- cubic titanium molybdenum carbide TiMoC$_{2}$(100) slab in No. 227: ML-RPBE adsorption energy of H by RPBE 0.10 eV
- tetragonal Tm-Pd-Sn compound TmPdSn$_{5}$(112) slab in No. 123: an ML model of the study of adsorption in HSE06+D4 (starting from r2SCAN's structures) adsorption energy of F by HSE06+D4 -1.38 eV
- TeIr11Pd4Rh3 in Fm-3, (111) surface: an ML model of the study of adsorption in HSE06+D4 (starting from r2SCAN's structures) adsorption energy of H by HSE06+D4 -0.84 eV
- TaCo4Sb3C8 in P-3m1, (10-10) surface: ML-r²SCAN adsorption energy of OOH by r2SCAN 3.10 eV